Estimates, from a fitted model

# ML-estimated Debye temperature [K]; ML-estimated melting point T_m [K]; ML-estimated incompressibility [GPa]; ML-estimated average atomic volume [Å³]; ML-estimated linear thermal expansion coefficient [10⁻⁶/K]
YbP2Si2, 377 1617 77 19.66 9
CsOs₂As₂, 203 1636 54 23.6 16
LaRhSb3, 245 1452 93 24.7 12
SnGa, 229 395 51 24.7 15
Ce₂Nd₂Dy₇, 152 1274 36.4 32.2 10
Co(YSe2)2, 237 1587 62 24.3 12
PdRuGa, 301 1437 194 14.11 12
Zr₂Ru₃B₂, 422 2088 241 13.31 7.4
Nd₁₀Mg₃Ir, 183 1062 41.3 30.6 14
LaHgO₃, 262 1499 104 15.69 11
RuNiAs₆, 340 1177 115 18.02 9
Nb0.7Er0.3, 190 1787 109 21.2 8
ZrCr₂Ge, 430 1859 141 15.21 11
LaRhAl₃.₉₆Ga₀.₀₄Si₂, 421 1592 105 18.21 11
Ca₀.₂₇Sr₀.₇₃Pt₃P, 211 1690 144 17.79 11
YbSnBi, 164 1128 55 28.5 16
HfNbTiVB, 361 1883 153 15.31 7.0
Pd₄Ge₄Br₃, 205 833 59 20.2 18
Ti₂N₂O, 628 2035 197 11.14 7.2
RuAlNi₂ (No. 225), 395 1643 200 12.26 11
YAlBe₂, 562 1547 87 15.47 12
NaSrVO4, 401 1490 63 14.28 15
Fe₂Se₃ (diiron triselenide), 214 1050 34.4 18.20 23
DySi2Ag2, 328 1574 99 18.26 13
Al₈CIr₄, 371 1788 180 14.22 9
LaNi₂B₂ (No. 70), 377 1638 133 13.49 9
Bi₂Os, 185 1155 94 24.4 10
Fe1.1Rh0.9, 367 1684 193 13.25 10
Pt₂Au₃, 201 1473 215 16.06 11
SrGa₂P₂, 360 1486 65 22.4 10
V₀.₀₄Nb₀.₉₆, 270 2507 172 17.92 7.6
YGa₃Co, 339 1286 98 17.09 14